# A fitted model's guesses for known or invented materials (not calculations)

ML-r2SCAN+rVV10 with HSE06 band edges predicts that aluminum replacing silicon in orthorhombic CdAg2SiTe2Se2 in Fmm2 (at the chemical potential limit most favorable to the defect) (remark: further charges may be stable) has a formation energy E_f of the defect with charge -1 for a Fermi level at the top of the valence band of 0.73 eV. ML-r2SCAN with HSE06 band edges gives silicon replacing gallium in rhombohedral ordered Ga0.5In0.5P in R3m (at the chemical potential limit most favorable to the defect) (remark: further charges may be stable) a formation energy E_f of the defect with charge -1 for a Fermi level at the top of the valence band of 3.16 eV. ML-r2SCAN+rVV10 with HSE06 band edges gives strontium replacing tin in stannite SnCdCu2Te4 (at the chemical potential limit most favorable to the defect) (remark: further charges may be stable) a formation energy E_f of the defect with charge -1 for a Fermi level at the top of the valence band of 2.63 eV. ML-r2SCAN with HSE06 band edges gives silicon replacing sulfur in tetragonal InPS4 in I-4 (at the chemical potential limit most favorable to the defect) (remark: further charges may be stable) a formation energy E_f of the defect with charge -1 for a Fermi level at the top of the valence band of 5.44 eV.